Rough figures, taken from calculations and perturbed at random

o-HfO2 [Pca21], first-neighbour pair formed by Sr at a site normally held by Hf and N at a site normally held by O
functional: approximate HSE06
binding energy (positive if they attract) (between neutral defects): 2.85 eV